Machine-learning estimates, not calculations

{"compound": "P63/m Nb3Te4(10-10)/P-43m Cu3TaSe4(100) interface", "method": "estimated r2SCAN+rVV10", "remark": "this method failed a lab check: work of separation", "work per unit area to separate the interface into two free surfaces [J m-2]": 0.85}
{"compound": "R-3m B6O(10-11) on R-3m RbTbSe2(10-14)", "method": "estimated r2SCAN+rVV10", "work per unit area to separate the interface into two free surfaces [J m-2]": 1.29}
{"compound": "I4/mmm TiAl3(001)/Fm-3m CdO(100) interface", "method": "estimated r2SCAN+rVV10", "remark": "this method failed a lab check: work of separation", "work per unit area to separate the interface into two free surfaces [J m-2]": 2.37}
{"compound": "Fm-3m HfC(100)/Cmce Bi2TeO6(010) interface", "method": "estimated r2SCAN+rVV10", "remark": "this method failed a lab check: work of separation", "work per unit area to separate the interface into two free surfaces [J m-2]": 2.41}
{"compound": "Cmcm Hf3AlN(010) on P63/mmc WSe2(0001)", "method": "estimated r2SCAN+rVV10", "remark": "this method failed a lab check: work of separation", "work per unit area to separate the interface into two free surfaces [J m-2]": 1.5}
{"compound": "R-3m PdCoO2(01-12)/Pnma Ni3B(010) interface", "method": "estimated r2SCAN+rVV10", "work per unit area to separate the interface into two free surfaces [J m-2]": 2.97}
{"compound": "R-3m KTbS2(10-14) on F-43m GaAs(110)", "method": "estimated r2SCAN+rVV10", "work per unit area to separate the interface into two free surfaces [J m-2]": 0.52}
{"compound": "P63/mmc Hf(10-10)/Fm-3m Co2MnSi(111) interface", "method": "estimated r2SCAN+rVV10", "work per unit area to separate the interface into two free surfaces [J m-2]": 4.6}
{"compound": "I41/amd WB(001)/Pmmn Cu3Sn(001) interface", "method": "estimated r2SCAN+rVV10", "work per unit area to separate the interface into two free surfaces [J m-2]": 2.55}
{"compound": "P63/mmc Dy(0001) on I41/amd HfSiO4(101)", "method": "estimated r2SCAN+rVV10", "remark": "this method failed a lab check: work of separation", "work per unit area to separate the interface into two free surfaces [J m-2]": 2.12}
{"compound": "P42/mnm RuO2(101)/Fm-3m Co2MnGe(100) interface", "method": "estimated r2SCAN+rVV10", "work per unit area to separate the interface into two free surfaces [J m-2]": 3.24}
{"compound": "Fd-3m Ge(100)/P4/nmm SrTiN2(001) interface", "method": "estimated r2SCAN+rVV10", "work per unit area to separate the interface into two free surfaces [J m-2]": 1.71}
{"compound": "Pm-3m VIr3(110)/Fm-3m Cu(110) interface", "method": "estimated r2SCAN+rVV10", "work per unit area to separate the interface into two free surfaces [J m-2]": 4.13}
{"compound": "I4/mcm Ta2B(001)/Pnma CoB(110) interface", "method": "estimated r2SCAN+rVV10", "work per unit area to separate the interface into two free surfaces [J m-2]": 5.82}
{"compound": "P4/mmm MnPd(101)/F-43m GaAs(100) interface", "method": "estimated r2SCAN+rVV10", "remark": "this method failed a lab check: work of separation", "work per unit area to separate the interface into two free surfaces [J m-2]": 2.17}
{"compound": "Pa-3 SrN2O6(100)/Fd-3m Si(100) interface", "method": "estimated r2SCAN+rVV10", "work per unit area to separate the interface into two free surfaces [J m-2]": 2.06}
{"compound": "Pm-3m TmAu(111)/P63/mmc BaAgSb(0001) interface", "method": "estimated r2SCAN+rVV10", "remark": "this method failed a lab check: work of separation", "work per unit area to separate the interface into two free surfaces [J m-2]": 1.21}
{"compound": "Be(0001) in contact with CaCO3(10−14)", "method": "estimated r2SCAN+rVV10", "remark": "this method failed a lab check: a work of adhesion's change between two substrates", "reversible work per unit area to separate the interface into two free surfaces [J m-2]": 0.68}
{"compound": "Pnma HfSi(210)/I41md TaP(103) interface", "method": "estimated r2SCAN+rVV10", "work per unit area to separate the interface into two free surfaces [J m-2]": 2.32}
{"compound": "Fd-3m YPt2(110) on Pnma MoO3(100)", "method": "estimated r2SCAN+rVV10", "remark": "this method failed a lab check: work of separation", "work per unit area to separate the interface into two free surfaces [J m-2]": 2.31}
{"compound": "Pm-3m NbO(100)/P63/mmc AuSn(10-10) interface", "method": "estimated r2SCAN+rVV10", "work per unit area to separate the interface into two free surfaces [J m-2]": 2.66}
{"compound": "P63/mmc Ti(10-11)/C2/c Pd5B2(100) interface", "method": "estimated r2SCAN+rVV10", "work per unit area to separate the interface into two free surfaces [J m-2]": 4.42}
{"compound": "P6/mmm YGa2(10-11) on R-3m PtCoO2(01-12)", "method": "estimated r2SCAN+rVV10", "work per unit area to separate the interface into two free surfaces [J m-2]": 2.38}
{"compound": "F-43m BeTe(110)/C2/c Ta2O5(110) interface", "method": "estimated r2SCAN+rVV10", "work per unit area to separate the interface into two free surfaces [J m-2]": 0.46}
{"compound": "P63/mmc PdTe(10-10)/Fm-3m ThP(100) interface", "method": "estimated r2SCAN+rVV10", "work per unit area to separate the interface into two free surfaces [J m-2]": 1.15}
{"compound": "I4/mcm Nb5Ge3(110)/P42/mnm TaO2(100) interface", "method": "estimated r2SCAN+rVV10", "work per unit area to separate the interface into two free surfaces [J m-2]": 2.2}
{"compound": "Fd-3m ZrW2(110)/Pm-3m TbHg(110) interface", "method": "estimated r2SCAN+rVV10", "work per unit area to separate the interface into two free surfaces [J m-2]": 3.46}
{"compound": "Pm-3m ScPt(111)/P4/mmm MnAl(001) interface", "method": "estimated r2SCAN+rVV10", "work per unit area to separate the interface into two free surfaces [J m-2]": 3.22}
{"compound": "Cmcm Pd3S(111)/P63/mmc AgAlO2(10-10) interface", "method": "estimated r2SCAN+rVV10", "remark": "this method failed a lab check: work of separation", "work per unit area to separate the interface into two free surfaces [J m-2]": 1.19}
{"compound": "P63mc CdBr2(0001) [4H polytype]/P-3m1 SrMg2As2(0001) interface", "method": "estimated r2SCAN+rVV10", "work per unit area to separate the interface into two free surfaces [J m-2]": 0.27}
{"compound": "RuAl(110) in contact with ZrSi(210)", "method": "estimated r2SCAN+rVV10", "remark": "this method has passed no lab check, and failed one on pairs that react", "reversible work per unit area to separate the interface into two free surfaces [J m-2]": 3.67}
{"compound": "I4/mcm Zr2Ni(101)/Immm Na2PtO2(011) interface", "method": "estimated r2SCAN+rVV10", "remark": "this method failed a lab check: work of separation", "work per unit area to separate the interface into two free surfaces [J m-2]": 1.57}